Estimates from a network trained on simulations for materials that may not exist

Sr$_2$FeSeS$_6$ (P$\bar{1}$) / ML-r²SCAN+U shifted to the HSE06 gap / double refraction for 589 nm light: 0.9
LiIn$_5$Cl$_6$ (C2/m) / ML-r²SCAN+rVV10 shifted to the HSE06 gap / double refraction for 589 nm light: 0.7